crystal; space group; method; elastic constant (C44) [GPa]
rhombohedral Ta3Mn42Ge14N9O7; R3m; ML-DFT (r2SCAN); 56.7
monoclinic SrCrZrS3; C2/m; ML-DFT (r2SCAN); 42.2
orthorhombic SrCu4Ir; Cmmm; ML-DFT (r2SCAN); 52.9
hexagonal LiPd2PtB; P-62m; ML-DFT (r2SCAN); 36.5